These calculated values have been blurred a little, so none is exact

4H-SiC, one B atom in place of a host C atom in the first coordination shell of S at a site normally held by C; approximate HSE06; thermodynamic 0/-1 level above the valence band 3.37 eV
rutile TiO2 in P42/mnm, complex of a single Nb atom replacing Ti and a single Ga atom replacing Ti at nearest-neighbour separation; approximate HSE06 (remark: sensitive to the host's soft mode); location of ε(0/-1) above the valence band edge 3.23 eV
wurtzite ZnO, Li_Zn-V_O complex; approximate HSE06; E(+1/-1) − E_VBM 1.81 eV
InGaZnO4 in P2/m, Hf on In's site next to a vacancy of In, an ordered alloy; approximate HSE06 (remark: Hf_In–v_In can rearrange into a lower defect); location of ε(-1/-2) above the valence band edge 1.5 eV
hexagonal La2O3 in P-3m1, Ge on La's site next to Ge on La's site; approximate HSE06; transition level above valence band (0/-2) 3.53 eV
silicon, Te on the Si site next to Te in place of one Si atom; approximate HSE06; ε(+2/+1) referenced to the valence band edge 0.61 eV
wurtzite AlN in P63mc, N interstitial immediately neighbouring one Ge atom in place of a host Al atom; approximate HSE06; (+2/+1) level measured from the valence band maximum 2.09 eV
bixbyite Y2O3, vacancy of O next to interstitial H; approximate HSE06 (remark: the atom fills the vacancy); ε(+1/-1) above the valence band maximum 5.41 eV